Estimates for ideal, clean interfaces

tetragonal TaO₂(110) on top of tetragonal InPS₄(100)
functional: ML-predicted r2SCAN+rVV10
remark: this method failed a lab check: work of separation
W_sep: 1.3 J/m2

P6/mmm TaB2(10-11) on Fm-3m LaMg3(110)
functional: ML-predicted r2SCAN+rVV10
W_sep: 2.6 J/m2

Cmc21 Ca3Ti2O7(110) on Pna21 CdP2(100)
functional: ML-predicted r2SCAN+rVV10
W_sep: 0.8 J/m2

Im-3m Cs(100) on P-4m2 InGaSb2(112) [zincblende (110)]
functional: ML-predicted r2SCAN+rVV10
remark: this method failed a lab check: work of separation
W_sep: 0.9 J/m2

I4/m Hf5Te4(100) on Fm-3m Co(100)
functional: ML-predicted r2SCAN+rVV10
W_sep: 2 J/m2

cubic HfRu(100) on top of monoclinic Gd₃BiO₃(100)
functional: ML-predicted r2SCAN+rVV10
remark: this method failed a lab check: work of separation
W_sep: 3 J/m2

cubic YIr₂(110) on top of tetragonal CaWO₄(001)
functional: ML-predicted r2SCAN+rVV10
remark: this method failed a lab check: work of separation
W_sep: 1.3 J/m2

trigonal Ag₂F(011̄1) on top of cubic YAg(110)
functional: ML-predicted r2SCAN+rVV10
W_sep: 3.1 J/m2

hexagonal CuS(0001) on top of orthorhombic SrSn(001)
functional: ML-predicted r2SCAN+rVV10
W_sep: 1.3 J/m2

cubic InP(110) on top of tetragonal MnF₂(100)
functional: ML-predicted r2SCAN+rVV10
W_sep: 0.5 J/m2

cubic CdS(111)A on top of orthorhombic PbBr₂(001)
functional: ML-predicted r2SCAN+rVV10
W_sep: 0.4 J/m2

Pm-3m VTc(111) on I4/mcm Cr5B3(112)
functional: ML-predicted r2SCAN+rVV10
W_sep: 5.3 J/m2

P-6m2 ZrTe(10-11) on Pnma BaBr2(001)
functional: ML-predicted r2SCAN+rVV10
remark: this method failed a lab check: work of separation
W_sep: 0.7 J/m2

RuAl(110)–YSi(111) interface
functional: ML-predicted r2SCAN+rVV10
remark: this method has passed no lab check, and failed one on pairs that react
W_sep: 3.1 J/m2

Cu(111)–VC(110) interface
functional: ML-predicted r2SCAN+rVV10
remark: this method has passed no lab check, and failed one on pairs that react
W_sep: 3.7 J/m2

I41/amd Mo2N(100) on P4/nmm LaCuOSe(100)
functional: ML-predicted r2SCAN+rVV10
remark: this method failed a lab check: work of separation
W_sep: 1.5 J/m2

tetragonal SrTiN₂(001) on top of tetragonal WO₃(001)
functional: ML-predicted r2SCAN+rVV10
W_sep: 0.9 J/m2

cubic ZrRu(111) on top of rhombohedral RbDyO₂(101̄4)
functional: ML-predicted r2SCAN+rVV10
remark: this method failed a lab check: work of separation
W_sep: 1.6 J/m2

SiC(110) (F4̄3m) on top of tetragonal Cu₂CdSiTe₄(110)
functional: ML-predicted r2SCAN+rVV10
W_sep: 1.1 J/m2

cubic Pd₃Sn(111) on top of orthorhombic Cu₂GeTe₃(121)
functional: ML-predicted r2SCAN+rVV10
W_sep: 1.5 J/m2

cubic Cu(100) on top of cubic SrTl(100)
functional: ML-predicted r2SCAN+rVV10
W_sep: 2 J/m2

cubic Ti₃AlN(110) on top of cubic Li₂Se(110)
functional: ML-predicted r2SCAN+rVV10
remark: this method failed a lab check: work of separation
W_sep: 1.8 J/m2

orthorhombic Cr₃C(010) on top of trigonal Ti₃O(0001)
functional: ML-predicted r2SCAN+rVV10
W_sep: 5.8 J/m2

Ru(0001) on In2O3(11−20) (corundum structure)
functional: ML-predicted r2SCAN+rVV10
remark: this method failed a lab check: a work of adhesion's change between two substrates
W_sep: 2.1 J/m2